Properties predicted by machine learning (not calculations).

* δ-NbN(100) on BaAl2Te4(100): ML-r2SCAN+rVV10 with HSE06 band edges (remark: this method failed a lab check) Schottky barrier Φn 0.03 eV
* Ti5N4 in P-1, (010) surface: ML-r2SCAN meta-GGA surface formation energy 1.66 J/m2
* Hf4ZnC2 in Cmcm, (011)-oriented surface: an ML model of the study of adsorption in HSE06 (starting from r2SCAN's structures) HSE06 ΔE_ads(C) 0.97 eV
* Zr2ScTa5VN10 in C2/m: ML-r2SCAN meta-GGA modulus of rigidity (G) 183 GPa
* CaBi2SeO8 in Cmmm: ML-r2SCAN meta-GGA bulk modulus 135 GPa
* amorphous 21.2La2O3·32.7BaO·31.5TiO2·14.5SrO: ML-r2SCAN meta-GGA (remark: a learned potential made the glass) static relative permittivity εr 18.5
* K2BaPbO4 in P2/c: ML-r2SCAN+rVV10 modulus of rigidity (G) 30.4 GPa
* Y8CoO7 in Cmmm, (100) surface: ML-r2SCAN meta-GGA work function φ 2.46 eV
* amorphous Al81Y11P8 oxide: ML-r2SCAN meta-GGA (remark: a learned potential made the glass) static relative permittivity εr 8.9
* PbHfO3/SrZrxSn1−xO3 (x = 0.75) heterojunction, coherently strained to (001)-oriented SrZr0.75Sn0.25O3: an ML model of a dielectric-dependent hybrid+SOC (remark: this method failed a lab check) Ev(PbHfO3) - Ev(SrZr0.75Sn0.25O3) 1.31 eV
* Pd2NbGe in P4/mmm: ML-r2SCAN meta-GGA modulus of rigidity (G) 62 GPa
* Ni(111) on Si-ended RuSi(111) (caesium chloride structure): ML-r2SCAN+rVV10 (remark: this method failed a lab check) reversible work per unit area to separate the interface into two free surfaces 3.70 J/m2
* ZnTe in P6_3mc, substitutional Cu impurity at the Zn site (CuZn), defect formation energy minimized over growth conditions: ML-r2SCAN+rVV10 with HSE06 band edges (remark: further charges may be stable) defect formation enthalpy with the Fermi energy at midgap -0.31 eV
* amorphous (Al2O3)0.681(SrO)0.276(Y2O3)0.043: ML-r2SCAN+rVV10 (remark: a learned potential made the glass) ΔE_form -3.29 eV atom⁻¹
* Ba2Cu3 in Cmcm, (001)-oriented surface: ML-r2SCAN meta-GGA surface formation energy 0.40 J/m2
* Fm-3m Al(100) on P21/c LaTaO4(001): ML-r2SCAN+rVV10 with HSE06 band edges (remark: this method failed a lab check) Schottky barrier Φn 0.68 eV